Ca5Cr3O12Br (P63) | ML-r2SCAN+U shifted to the HSE06 gap | refractive index at 589 nm 1.98